Output of a DFT surrogate for possibly hypothetical materials (not simulated directly).

ML-r2SCAN+rVV10 run on (10-10)-oriented La3AsTe3 surface in R3c, No. 161 finished: γ_surf = 0.83 J/m²
ML-r2SCAN+rVV10 run on AgCTeO3Cl3 in P21, No. 4 finished: estimated VBM–CBM gap = 2.81 eV
ML-HSE run on calcium metatantalate (CaTa2O6) in Pbam, No. 55 (remark: without LO-TO splitting) finished: top zone-centre optical mode = 914 cm⁻¹
ML-r2SCAN+rVV10 with HSE06 band edges run on CdAl2Te4 in I-4, No. 82, tellurium-on-aluminum antisite defect (remark: further charges may be stable) finished: (1+/0) thermodynamic transition level above the valence band edge = 0.93 eV
ML-RPBE run on (101)-oriented CuZn surface in Pnma, No. 62 finished: γ_surf = 0.97 J/m²
ML-r²SCAN run on Rb2Na2CeO4 in C2/m, No. 12 (remark: without LO-TO splitting) finished: top zone-centre optical mode = 515 cm⁻¹
ML-HSE06+D3 run on Rb2Co3S4 in Ibam, No. 72 finished: estimated VBM–CBM gap = 2.76 eV
ML-r²SCAN run on NiAg2Zn3 in Pm, (100) surface finished: γ_surf = 1.14 J/m²